Machine-learning estimates, not calculations

1. I4/mmm hafnium dihydride (101) grown on Pm-3m TmTl(110): ML-r2SCAN+rVV10 work of separation 1.9 J/m²
2. P-62m tantalum nitride (10-10) grown on C2/m CuAl(11-2): ML-r2SCAN+rVV10 work of separation 3.4 J/m²
3. I41/amd Sn(110) on Pnma Bi2S3(100): ML-r2SCAN+rVV10 (remark: this method failed a lab check: work of separation) work of separation 0.4 J/m²
4. rhenium(0001) on top of Sn-terminated calcium stannate (010) (orthorhombic perovskite structure): ML-r2SCAN+rVV10 (remark: this method failed a lab check: a work of adhesion's change between two substrates) work of separation 2.6 J/m²
5. ruthenium(0001) on top of bismuth oxide (−101) (bismite structure): ML-r2SCAN+rVV10 (remark: this method failed a lab check: a work of adhesion's change between two substrates) work of separation 1.4 J/m²
6. P6_3/mmc titanium(0001) grown on I4/mcm strontium disulfide (100): ML-r2SCAN+rVV10 (remark: this method failed a lab check: work of separation) work of separation 3.8 J/m²
7. indium(101) on top of Zr-terminated zirconium tin carbide (0001) (211 MAX structure): ML-r2SCAN+rVV10 (remark: this method has passed no lab check, and failed one on pairs that react) work of separation 3.1 J/m²
8. yttrium(0001) on top of tantalum hemicarbide (0001) (anti-CdI2 structure): ML-r2SCAN+rVV10 (remark: this method has passed no lab check, and failed one on pairs that react) work of separation 3.4 J/m²
9. P6222 TaGe2(0001) on C2/c Nb2O5(100): ML-r2SCAN+rVV10 (remark: this method failed a lab check: work of separation) work of separation 1.5 J/m²
10. CuPd(110) on top of potassium tantalate (110) (cubic perovskite structure): ML-r2SCAN+rVV10 (remark: this method failed a lab check: a work of adhesion's change between two substrates) work of separation 0.9 J/m²
11. Pmmn Ag3Sn(021) grown on Pnma titanium monoboride (001): ML-r2SCAN+rVV10 work of separation 2.6 J/m²
12. P6_3/mmc boron nitride (0001) grown on R-3m Sb2Te2Se(0001): ML-r2SCAN+rVV10 work of separation 0.3 J/m²
13. Pnma molybdenum digermanide (100) grown on P6/mmm aluminum diboride (10-11): ML-r2SCAN+rVV10 work of separation 2 J/m²
14. P4_2/n Nb3Si(100) grown on P-3m1 Rb2PtC2(10-10): ML-r2SCAN+rVV10 (remark: this method failed a lab check: work of separation) work of separation 1 J/m²
15. P6/mmm NdGa2(10-11) grown on Pnma Ir2Si(100): ML-r2SCAN+rVV10 work of separation 3.9 J/m²
16. P2_1/m niobium triselenide (001) grown on P4/mmm TiAlN2(001) [rock salt (100)]: ML-r2SCAN+rVV10 work of separation 1.5 J/m²
17. P6_3/mmc niobium diselenide (0001) grown on Im-3m cesium(100): ML-r2SCAN+rVV10 work of separation 1.2 J/m²
18. R-3m diyttrium carbide (0001) grown on P6_3/mmc zinc(0001): ML-r2SCAN+rVV10 work of separation 2.2 J/m²
19. I4/m Nb5Te4(110) grown on Fm-3m aluminum(100): ML-r2SCAN+rVV10 work of separation 1 J/m²
20. Fm-3m titanium carbide (100) grown on F-43m boron nitride (110): ML-r2SCAN+rVV10 (remark: this method failed a lab check: work of separation) work of separation 0.6 J/m²
21. Pnma hafnium monosilicide (210) grown on P-42_1c Pd4Se(001): ML-r2SCAN+rVV10 work of separation 4.2 J/m²
22. P4/mmm PdHg(111) grown on I4/mmm hafnium dihydride (101): ML-r2SCAN+rVV10 work of separation 2.3 J/m²
23. Pm-3m HfRu(100) grown on Cmce Ba2PdF6(100): ML-r2SCAN+rVV10 (remark: this method failed a lab check: work of separation) work of separation 1.8 J/m²
24. Ga(010) on ZnTiO3(10−14) (ilmenite structure): ML-r2SCAN+rVV10 (remark: this method failed a lab check: a work of adhesion's change between two substrates) work of separation 0.8 J/m²